Every entry in this file is a machine-learned estimate of what the listed functional would return, not a calculated or measured result. Some random noise has been added.

We report the estimated HSE06 hybrid DFT binding energy (positive if they attract) (between neutral defects) for Al on Si's site next to Pd on Ge's site in zinc-blende SiGe (F-43m, an ordered alloy) as 0.5 eV.
For an interstitial vanadium atom bound to a cluster of one Be substituted next to a vacancy in silicon (Si) (remark: all defects neutral), the stepwise interstitial binding energy expected from estimated HSE06 hybrid DFT is 3.2 eV.
Estimated HSE06 hybrid DFT | Be on Ge's site next to N on Ge's site in diamond-cubic Ge (Fd-3m) | pairing energy (positive = bound) for neutral pair from neutral constituents | 1.4 eV
What does estimated HSE06 hybrid DFT give for the binding energy (positive if they attract) (between neutral defects) of the Se-O pair (Se_{Si}–O_{i}) in zinc-blende SiGe (an ordered alloy)? 0.6 eV.
In the estimated HSE06 hybrid DFT description of a vacancy with three Be on neighbouring lattice sites in diamond-cubic germanium after capturing S at an interstitial site, the neutral-interstitial binding energy is 5.78 eV.
With exchange and correlation described by estimated HSE06 hybrid DFT, the total binding energy for a cluster of three In and one B substituted next to a vacancy in silicon-I (remark: all defects neutral) is 5.7 eV.
